Properties predicted by machine learning (not first-principles results).

As(0001)/1L-BiOI contact by ML-r2SCAN+rVV10 => unrelaxed W$_{sep}$ 0.23 J/m²
AgCu2TaTe2Se2 [Cmm2], Se vacancy by ML-DD-RSH-CAM (remark: further charges may be stable) => trap level E$_t$ − E$_v$ (0/−) 1.97 eV
Sc$_6$CrSb$_2$ [P-62m, No. 189] by ML-DFT (r2SCAN) (remark: without LO-TO splitting) => top zone-centre optical mode 270 1/cm
Ag(001) in contact with Nb$_2$C(01−11) by ML-r2SCAN+rVV10 (remark: this method failed a lab check) => interfacial cleavage energy 2.45 J/m²
HfSiO$_4$/V$_3$Bi interface, interfacial oxygen 2 nm⁻² by ML-DFT (r2SCAN) (remark: a learned potential made the glass) => rigid work of separation 0.82 J/m²
Bi$_3$SbO$_6$ [Cm, No. 8] by ML-r2SCAN+rVV10 => predicted electronic band gap 2.03 eV
amorphous 96.9MgO–3.1La$_2$O$_3$ (mol%) by ML-hybrid DFT (HSE06) (remark: a learned potential made the glass) => predicted band gap (tail states included) 4.36 eV
Y$_3$Zr$_2$AgMo$_2$O$_{15}$ [C2/m, No. 12], for T = 300 K by ML-DFT (r2SCAN) => isotopically pure lattice thermal conductivity 1.45 W/(m·K)
β-In$_{0.5}$Al$_{0.5}$GaO$_3$–β-AlGa$_{0.75}$In$_{0.25}$O$_3$ heterointerface on β-AlIn$_{0.5}$Ga$_{0.5}$O$_3$(010) by an ML model of a dielectric-dependent hybrid + SOC (remark: this method failed a lab check) => valence band offset ΔE$_v$ (positive if lower in β-AlIn$_{0.25}$Ga$_{0.75}$O$_3$) 0.26 eV
Cmcm ScGe(010) on Fm-3m HfN(100) by ML-r2SCAN+rVV10 (remark: this method failed a lab check) => work of separation (WoS) 1.80 J/m²
amorphous Sb95Mg5 oxide by ML-DFT (r2SCAN) (remark: a learned potential made the glass) => predicted band gap (tail states included) 2.34 eV
film of Ta$_4$AlC$_3$(0001) [P6$_3$/mmc] on La$_2$Si$_2$O$_7$(001) [P2$_1$/c] by ML-r2SCAN+rVV10 with HSE06 band edges (remark: this method failed a lab check) => n-type Schottky barrier 2.69 eV
ZnScInS$_3$ [Cmcm, No. 63], for T = 300 K by ML-DFT (r2SCAN) => isotopically pure lattice thermal conductivity 1.10 W/(m·K)
ScPt on SiGe(110) by ML-DFT (r2SCAN) => interface energy per unit area 0.46 J/m²
Sr15Ni3Ag17Pd2 [F-43m] by ML-DFT (r2SCAN) => incompressibility 40.3 GPa
SrMn$_2$Cl$_6$ [P-31m, No. 162] by ML-r2SCAN+U+rVV10 => valence-band hole effective mass 6.2 m₀
Nb$_5$Ga$_2$Ge [I4/mcm, No. 140] by ML-DFT (r2SCAN) => shear modulus 105 GPa
CaHfO$_3$–Ba$_{0.5}$Ca$_{0.5}$Sn$_{0.75}$Ti$_{0.25}$O$_3$ heterointerface on La$_{0.5}$Y$_{0.5}$Al$_{0.25}$Lu$_{0.75}$O$_3$(001) by an ML model of a dielectric-dependent hybrid + SOC (remark: this method failed a lab check) => valence band offset ΔE$_v$ (positive if lower in Ba$_{0.5}$Ca$_{0.5}$Sn$_{0.75}$Ti$_{0.25}$O$_3$) 0.11 eV
Au, isolated Ru solute atom by ML-DFT (r2SCAN) => impurity solution energy relative to its pure element 1.41 eV
Ag4HfTe4 [I-42m] by ML-r2SCAN+rVV10 => predicted electronic band gap 1.72 eV
Al$_2$O$_3$/Y$_3$Nb interface by ML-DFT (r2SCAN) (remark: a learned potential made the glass) => rigid work of separation 3.91 J/m²
Sc$_3$Mg$_2$Ru [P4/mmm, No. 123] by ML-DFT (r2SCAN) => plasma frequency 3.46 eV
ScAl$_7$O$_{12}$ [R3c, No. 161], oxygen diffusion via vacancies, ion charge: -2, path: the easiest by ML-r2SCAN+rVV10 on a learned potential's paths => migration energy barrier 1.28 eV
NiRuCl$_6$ [R-3, No. 148] by ML-r2SCAN+rVV10 => conduction-band effective mass 6.8 m₀